Estimates, from a fitted model

For each compound: ML-estimated band gap [eV]; ML-estimated thermal conductivity κ [W/mK]; ML-estimated highest phonon frequency [cm⁻¹]
Tl3Ga3Ge7S20, 2.73, 0.97, 464
CdSiAg2Te4, 1.43, 0.57, 353
BaCuB3S6, 2.72, 1.39, 932
Sr2TiS3F2, 1.60, 1.59, 493
Sr3Ge2Co6O16, 1.58, 3.20, 747
Nd(GaS2)3, 2.67, 1.09, 403
N2OZr2 (P63/mmc, No. 194), 3.04, 9.0, 719
BaY2Te3S10, 1.88, 1.01, 386